Calculated results with some random noise added

* fluorite CaF2, complex of a calcium vacancy and a hydrogen atom at an interstitial site: approximate HSE06 (remark: the host may rearrange around v_Ca–H_i(+1); the host may rearrange around v_Ca(0)) binding energy (positive if they attract) (v_Ca(0) + H_i(+1) → v_Ca–H_i(+1)) 1.2 eV
* crystalline InGaZnO4, with Ga and Zn ordered in rows, single Zn atom replacing Ga paired with an empty In lattice site at nearest-neighbour distance: approximate HSE06 (remark: Zn_Ga–v_In(+1) can rearrange into a lower defect; the host may rearrange around Zn_Ga–v_In(+1); a lower state of Zn_Ga–v_In(+1) may be missing; Zn_Ga–v_In can rearrange into a lower defect; the host may rearrange around v_In(0)) energy released by the reaction Zn_Ga(+1) + v_In(0) → Zn_Ga–v_In(+1) 0.92 eV
* polar orthorhombic HfO2 (Pca21), C on O's site next to a vacancy of O: approximate HSE06 transition level above valence band (0/-2) 4.57 eV
* wurtzite GaN (P63mc), Fe on Ga's site next to Ge on Ga's site: approximate HSE06 energy released by the reaction Fe_Ga(0) + Ge_Ga(+1) → Fe_Ga–Ge_Ga(+1) 0.1 eV
* molybdenite (MoS2) (P63/mmc), oxygen at a sulfur site paired with titanium substituting for molybdenum: approximate HSE06 0/-1 thermodynamic level (from VBM) 0.32 eV
* α-Al2O3, Ga at a site normally held by Al next to the H_i defect: approximate HSE06 complex binding energy for total charge -1 0.41 eV
* β-Si3N4, Mg-on-Si substitution adjacent to one O atom in an interstitial position: approximate HSE06 (remark: Mg_Si–O_i can rearrange into a lower defect) reaction energy gain for Mg_Si(-2) + O_i(0) → Mg_Si–O_i(-2) 0.58 eV
* orthorhombic NiSi, Ni-site Cr with an adjacent Ni vacancy: approximate r2SCAN migration enthalpy (along [0 1 0]) 2.51 eV
* ZrSiO4 (I41/amd), yttrium on the zirconium site beside fluorine in place of one oxygen atom: approximate HSE06 binding energy of the neutral pair 6.38 eV
* zinc-blende InP, Mg_In-Sn_In pair: approximate HSE06 E_B (neutral) 1.82 eV
* orthorhombic YF3, Hf in interstitial configuration with charge +2: approximate r2SCAN (remark: At the highest saddle the closed shell isn't the lowest electronic state) rate-limiting migration barrier (along [0 1 0]) 1.06 eV
* GeO2 (P3121), Si migration by the interstitial mechanism, α-quartz, charge 0: approximate r2SCAN (remark: r2SCAN's barrier changed by +0.45 eV from the smaller supercell to the larger, so it may not be converged in the cell's size; In r2SCAN a form with the displaced host atom further from the guest, or the host further rearranged, lies up to 0.1 eV below the lowest compact form; At the highest saddle the closed shell isn't the lowest electronic state) energy barrier for diffusion (excluding formation) (in all three dimensions) 3.95 eV
* 4H-SiC, 1NN complex of an extra H atom between lattice sites with the B-on-Si substitution: approximate HSE06 (remark: at or just beyond a band edge in HSE06) depth of the -1/-2 level below the CBM -0.23 eV
* zinc-blende GaAs (F-43m), B at a site normally held by Ga immediately neighbouring Se on the As sublattice: approximate HSE06 binding energy with the Fermi level at the conduction band's bottom -0.39 eV
* h-BN (P63/mmc), O_N substitution next to a vacant N site: approximate HSE06 (remark: O_N–v_N(+1) has rearranged away from the named sites; O_N–v_N can rearrange into a lower defect) neutral complex dissociation energy -0.62 eV
* diamond cubic Si (Fd-3m), Ga on Si's site next to interstitial Fe: approximate HSE06 neutral-state association energy 1.49 eV
* beta-Ga2O3 (C2/m), nearest-neighbour configuration of Ti at a site normally held by Ga and the N_O substitutional defect: approximate HSE06 (remark: N_O–Ti_Ga(+5) may not be converged; N_O–Ti_Ga(+4) may not be converged; the host may rearrange around N_O–Ti_Ga(+5)) charge transition level (+5/+4) below the conduction band minimum 4.06 eV
* monoclinic ZrO2, Ca occupying one Zr site immediately neighbouring interstitial H: approximate HSE06 binding energy when E_F lies at the conduction band's bottom -0.12 eV
* A-La2O3, substitutional hafnium on the lanthanum sublattice beside aluminum substituting for lanthanum: approximate HSE06 (remark: a level of Hf_La(0) may be missing) binding energy of the neutral pair -0.1 eV
* SrTiO3 (I4/mcm), F atom at an interstitial site [+1], tetragonal: approximate r2SCAN (remark: r2SCAN's barrier changed by +0.56 eV from the smaller supercell to the larger, so it may not be converged in the cell's size; At the highest saddle the closed shell isn't the lowest electronic state) activation energy for migration (in all three dimensions) 2.12 eV
* quartz (SiO2) (P3221), nearest-neighbour pair of interstitial Cu and Hf on the Si sublattice: approximate HSE06 charge-neutral pair binding energy -0.02 eV
* HfZrO4 (Pc), single W atom replacing Hf in the first coordination shell of the Sc_Hf substitutional defect, an ordered alloy: approximate HSE06 (remark: some electrons of Sc_Hf–W_Hf(-4) may be the host's own; some electrons of Sc_Hf–W_Hf(-5) may be the host's own) -4/-5 level relative to the VBM 5.59 eV
* c-In2O3, N_O-V_In complex: approximate HSE06 equilibrium binding energy at the conduction band's bottom 1.24 eV
* NiSi2 (Fm-3m), substitutional B on the Si sublattice diffusing with a Si vacancy, fluorite-type: approximate r2SCAN energy barrier for diffusion (excluding formation) (in all three dimensions) 1.74 eV